Surrogate-model predictions

Cmcm ZrSi(010) on Pnma Co2Si(001)
functional: ML-predicted r2SCAN+rVV10
ideal work of separation: 3.62 J/m²

NdTe(100) (Fm-3m)/CoSi(110) (P2_13)
functional: ML-predicted r2SCAN+rVV10
ideal work of separation: 1.74 J/m²

Zr3AlN(001) (Cmcm)/Ta5Si3(101) (I4/mcm)
functional: ML-predicted r2SCAN+rVV10
ideal work of separation: 4.14 J/m²

Fm-3m HgPo(100) on F-43m ScAuSn(100)
functional: ML-predicted r2SCAN+rVV10
remark: this method failed a lab check: work of separation
ideal work of separation: 1.69 J/m²

NbC(100) (Fm-3m)/La2O3(110) (Ia-3)
functional: ML-predicted r2SCAN+rVV10
remark: this method failed a lab check: work of separation
ideal work of separation: 1.08 J/m²

Na(111) (Im-3m)/HoHg(111) (Pm-3m)
functional: ML-predicted r2SCAN+rVV10
ideal work of separation: 1.15 J/m²

Nb5Te4(110) (I4/m)/CuI(11-20) (P6_3mc)
functional: ML-predicted r2SCAN+rVV10
remark: this method failed a lab check: work of separation
ideal work of separation: 0.3 J/m²

Cmcm ZrGe2(010) on C2/m Pt3Si(10-1)
functional: ML-predicted r2SCAN+rVV10
ideal work of separation: 3.35 J/m²

Li2S(110) (Fm-3m)/AgCuS(110) (Cmcm)
functional: ML-predicted r2SCAN+rVV10
ideal work of separation: 0.71 J/m²

CuPd(110) on TiN(001) (rock salt structure)
functional: ML-predicted r2SCAN+rVV10
remark: this method has passed no lab check, and failed one on pairs that react
ideal work of separation: 2.22 J/m²

SrZn2As2(10-11) (P-3m1)/CsPbBr3(100) (Pm-3m)
functional: ML-predicted r2SCAN+rVV10
ideal work of separation: 0.57 J/m²

AlInP2(100) (P-4m2) [zincblende (110)]/BiFeO3(11-20) (R3c)
functional: ML-predicted r2SCAN+rVV10
ideal work of separation: 2.37 J/m²

BaAg5(0001) (P6/mmm)/Pd4Se(100) (P-42_1c)
functional: ML-predicted r2SCAN+rVV10
ideal work of separation: 2.86 J/m²

MgPd(100) (Pm-3m)/BaMoO3(100) (Pm-3m)
functional: ML-predicted r2SCAN+rVV10
ideal work of separation: 1.7 J/m²

VC(110) covered by NiAl(110)
functional: ML-predicted r2SCAN+rVV10
remark: this method has passed no lab check, and failed one on pairs that react
ideal work of separation: 3.82 J/m²

Fd-3m LaNi2(111) on Fm-3m CoSi2(111)
functional: ML-predicted r2SCAN+rVV10
ideal work of separation: 3.05 J/m²